According to ML-DD-RSH-CAM, tantalum-site molybdenum in monoclinic YTaO$_4$ (yttrium tantalate) [No. 13] (remark: further charges may be stable) has a transition level above valence band (+1/0) of 3.6 eV.
According to ML-r²SCAN, monoclinic Tl$_3$Sn$_4$Ge$_8$Bi$_3$As$_{12}$ [No. 11] has an energy of formation of -0.1 eV per atom.